| Compound | Theory | Remark | Estimated E$_{Tauc}$ [eV] |
|---|---|---|---|
| Hf$_{0.37}$Ta$_{0.29}$Si$_{0.28}$Ba$_{0.06}$O$_{2.08}$ glass | ML-r²SCAN with HSE06's shift | a learned potential made the glass; this method failed a lab check | 5.1 |